Properties predicted by machine learning (not calculations).

At the ML-r²SCAN level, Au1 Ir12 Sn3 (P4/mmm, no. 123) shows a plasma frequency of 3.63 eV.